{"compound": "Mn2Ga9SiPd2", "space_group": "I4/mmm", "method": "ML-DFT (r2SCAN)", "remark": "without LO-TO splitting", "highest zone-center phonon frequency [cm-1]": 315}
{"compound": "triclinic O8TeV3", "space_group": "No. 1", "method": "ML-r²SCAN+U", "remark": "without LO-TO splitting", "highest zone-center phonon frequency [cm-1]": 885}
{"compound": "Mn6Al4Si7Te", "space_group": "Cmcm", "method": "ML-DFT (r2SCAN)", "remark": "without LO-TO splitting", "highest zone-center phonon frequency [cm-1]": 488}
{"compound": "NbVP4", "space_group": "Cm", "method": "ML-DFT (r2SCAN)", "remark": "without LO-TO splitting", "highest zone-center phonon frequency [cm-1]": 471}
{"compound": "monoclinic Gd7LaO12", "space_group": "No. 6", "method": "ML-DFT (r2SCAN)", "remark": "without LO-TO splitting", "highest zone-center phonon frequency [cm-1]": 573}
{"compound": "monoclinic GaMgNaO4Sr", "space_group": "No. 7", "method": "ML-DFT (r2SCAN)", "remark": "without LO-TO splitting", "highest zone-center phonon frequency [cm-1]": 707}
{"compound": "monoclinic O11Pr2Te4", "space_group": "No. 15", "method": "ML-DFT (r2SCAN)", "remark": "without LO-TO splitting", "highest zone-center phonon frequency [cm-1]": 789}
{"compound": "orthorhombic B4O7Zn", "space_group": "No. 63", "method": "ML-DFT (r2SCAN)", "remark": "without LO-TO splitting", "highest zone-center phonon frequency [cm-1]": 1215}